Q: What does ML-DFT-r2SCAN give for a neutral Sr vacancy in SrMg2As2 [P-3m1] (Sr-rich)?
A: The defect formation enthalpy ΔHf is 5.3 eV.

Task: estimate the ML-DFT-r2SCAN result for a neutral Sb vacancy in La3SbC [Pm-3m] (Sb-rich).
Answer: defect formation enthalpy ΔHf 4.3 eV